1. Ca2Au3Al (Cm): ML-r2SCAN reflectance at 633 nm 59.1 %
2. Y3Mn3IrAlGa (P-6): ML-r2SCAN reflectance at 633 nm 53.4 %